Estimates, from a fitted model

Columns: ML-estimated band gap [electronvolts]; ML-estimated Debye temperature Θ_D [kelvin]; ML-estimated formation enthalpy [eV atom⁻¹]; ML-estimated isotropic shear modulus [gigapascals]; ML-estimated linear thermal expansion coefficient [10⁻⁶ K⁻¹]
Cr2SnGeS6: 1.07 283 -0.67 25.8 11.4
LiBiSi2Se6: 1.34 201 -0.58 16.1 15.1
CoCaAs2O7: 3.31 412 -1.91 39.5 11.7
Pr1.36Bi0.64Fe2O6.94: 1.65 422 -2.27 68 9.1
Ag3SbSe3: 1.61 116 -0.18 6.8 17.1
C11H9Ag0.75N1.25O (P-1): 1.89 263 0.02 5.5 29.0
K0.4Cs1.6HfBr6: 4.04 124 -1.95 7.1 35.1
Cs1.5Na1.5Ta5O14: 3.90 349 -2.93 60 8.7
NaTe: 1.14 170 -0.80 8.6 33.6
HfGeTe3.8Se0.2: 0.53 178 -0.59 19.4 12.6
Ni3CdO4: 2.25 450 -1.24 65 11.6
Ba1.94Pb0.06ReO5: 1.99 284 -2.62 36.2 12.5
FeBa2AsP: 0.36 220 -1.01 23.8 14.0
Rb2VLi0.8Na0.2S4: 2.15 194 -1.28 8.4 28.3
As0.3P0.7: 0.18 272 -0.03 22.7 9.3
Fe4Er2Sr3O12: 2.05 448 -2.73 73 10.7
CsPbI0.7Br2.3: 2.25 115 -1.33 7.2 31.9
La6MgGe2S13.98C0.02: 2.69 292 -1.90 28.8 11.1
Cu0.09Ag2.91AsSe3: 1.76 125 -0.14 7.6 17.3
Sm0.4Ho1.6Sn2O7: 4.75 495 -2.91 93 8.0
TiFeMoO6: 1.40 443 -2.31 43.8 7.2
Y0.8Gd0.2O1.4H0.2: 5.00 445 -3.59 69 10.0
Tm2Hf2Ba2S9: 2.04 263 -2.20 33.9 10.8
ZnRb6Te4: 2.67 129 -1.12 6.9 29.9